A fitted model's guesses (not first-principles results)

| compound | symmetry | case | functional | result |
|---|---|---|---|---|
| RaCaC2O6 | R-3 | (10-14) surface | ML-r2SCAN meta-GGA | E_vac − E_VBM 5.62 eV |
| Sc-Zr-Ta-Co compound Sc5Zr2Ta3Co10 | C2/m | (10-2) surface | ML-r2SCAN meta-GGA | work function 3.72 eV |